Ag2VGaF8 in P2/m, no. 10 by ML-r2SCAN+U → electron effective mass 23.4 electron masses
Ba2MgN2 in Imma by ML-DFT-r2SCAN → electron effective mass 0.48 electron masses